# Values estimated by a neural network for real and hypothetical materials (not simulated directly)

- KHfZn4BrN4 in Imma: ML-r2SCAN meta-GGA m$_{e}$* 0.3 m₀